Approximate values: calculated results with some random noise added.

Going by approximate r2SCAN (VASP, relaxed), the segregation energy from the bulk for sample 21 of an amorphous Ti0.50(Si,Ge)0.50 contact to Si0.5Ge0.5 with C inserted in a void within the film (site 2, without neighbours) should be -0.79 eV.
When Br_i diffusion in hexagonal La2O3 (P-3m1, no. 164, q = +1) is treated with approximate r²SCAN, the migration barrier (within the (0 0 1) plane) is 2.63 eV.
In this work, the migration barrier (in all three dimensions) for Ge migration by the interstitial mechanism in ZnTe (F-43m, zinc-blende, charge +2) at the approximate r²SCAN level is 1.1 eV.
In this work, the binding energy (positive if they attract) (Ge_Si(0) + Te_Si(+2) → Ge_Si–Te_Si(+2)) for Ge_Si–Te_Si in Si at the approximate r²SCAN level is about 0.2 eV.
Method: approximate r²SCAN; property: segregation energy (from the interior of GaAs); structure: In substituting for Al or Ga at the Al0.25Ga0.75As/GaAs(001) interface (1.56×10¹⁴ atoms/cm²); value: about -0.1 eV.
The migration barrier (in all three dimensions) for Vac_Co-mediated Al_Co diffusion in fluorite-type CoSi2 (Fm-3m, no. 225), according to approximate r²SCAN, is 3.29 eV.
For Vac_Nb-mediated Ag_Nb diffusion in Nb, the vacancy formation energy at the approximate r²SCAN level of theory is about 2.87 eV.
System: Be migration by the interstitial mechanism in C (Fd-3m, diamond-cubic, charge +2); functional: approximate r²SCAN; migration barrier (in all three dimensions): 1.15 eV.
Within the approximate r²SCAN approximation, the migration barrier (in all three dimensions) for Ni migration by the interstitial mechanism in BN (F-43m, zinc-blende, charge 0) takes the value about 1.04 eV.
For Zn on Si's site next to interstitial Li in diamond cubic Si (Fd-3m), approximate HSE06 gives the binding energy (positive if they attract) (Fermi level at mid-gap) as about 1.1 eV.
For reference, the approximate r2SCAN (VASP, on a learned potential's structure, mesh ang: 32) segregation energy per defect for the H-doped Rh Σ11(113) grain boundary (interstitial site 1, 2-fold cell) is -0.2 eV.
Density functional theory with approximate HSE06 puts the transition level above valence band (+3/+2) for Si on In's site next to a vacancy of In in bixbyite In2O3 (Ia-3) (remark: the host may rearrange around Si_In–v_In(+3); the host may rearrange around Si_In–v_In(+2)) at about 0.3 eV.
For C_N–Sc_Ga in GaN, the binding energy (positive if they attract) (between neutral defects) at the approximate HSE06 level of theory is -0.03 eV.
The approximate r²SCAN prediction for the segregation energy (from the interior of In0.25Ga0.75As) of Fe in place of Ga or In at the interface of In0.25Ga0.75As on GaAs(001) (1.56×10¹⁴ per cm²) is about 0.0 eV.
The table lists the approximate HSE06 + spin-orbit coupling hole barrier from the first layer into the second for the junction between Mg0.9375Hg0.0625S and ZnSe (substrate: ZnSe(001)) as -1.33 eV.
For W_i diffusion in fluorite-type CaF2 (Fm-3m, no. 225, q = +2) (remark: 4 of the search's elastic bands or relaxations gave no result, which could hide a lower path; r2SCAN's barrier changed by -0.58 eV from the smaller supercell to the larger, so it may not be converged in the cell's size; The program warned of excitonic_instability at the lowest form or on the highest hop, so an electronic state may not be the lowest; At the highest saddle the closed shell isn't the lowest electronic state), we find the approximate HSE06 migration barrier (in all three dimensions) to be 3.80 eV.
